# Approximate values from a learned model for known or invented materials (not first-principles results)

CdBe2S3 [No. 36] | ML-r2SCAN+rVV10, quasi-harmonic to first order | mean linear thermal expansion coefficient at 300 K from r2SCAN 6.8 10⁻⁶/K
Mg2SrN2 (01-12) surface [No. 164] | ML-r2SCAN+rVV10 | specific surface energy 1.14 J m-2